Estimated by a model fitted to DFT

When Y-ended yttrium diboride (0001) with a Pt3Sn(111) overlayer is calculated with ML-estimated r2SCAN+rVV10 (remark: this method has passed no lab check, and failed one on pairs that react), the reversible work per unit area to separate the interface into two free surfaces is 3.78 J m-2.
When P-62m Pd2Si(10-10) on C2/c SrSiO3(10-1) is calculated with ML-estimated r2SCAN+rVV10 (remark: this method failed a lab check: work of separation), the work per unit area to separate the interface into two free surfaces is 0.96 J m-2.
We ran ML-estimated r2SCAN+rVV10 on cubic sodium sulfide (111) with a rhombohedral boron suboxide (0001) overlayer and found that its work per unit area to separate the interface into two free surfaces is 0.42 J m-2.
When cubic potassium hexafluorosilicate (111) with an orthorhombic silicon diselenide (100) overlayer is calculated with ML-estimated r2SCAN+rVV10, the work per unit area to separate the interface into two free surfaces is 0.13 J m-2.
We ran ML-estimated r2SCAN+rVV10 on hexagonal Pt2Si3(0001) with a cubic cobalt(111) overlayer and found that its work per unit area to separate the interface into two free surfaces is 3.58 J m-2.
We ran ML-estimated r2SCAN+rVV10 on R-3c TeO3(0001) on P4/nmm LiOH(001) and found that its work per unit area to separate the interface into two free surfaces is 0.48 J m-2.
We ran ML-estimated r2SCAN+rVV10 on tetragonal molybdenum disilicide (001) with a hexagonal Nb2AlC(0001) overlayer and found that its work per unit area to separate the interface into two free surfaces is 4.85 J m-2.
We ran ML-estimated r2SCAN+rVV10 on Imm2 Cu2SnTe3(010) on P63/mmc Ta4AlC3(0001) and found that its work per unit area to separate the interface into two free surfaces is 2.29 J m-2.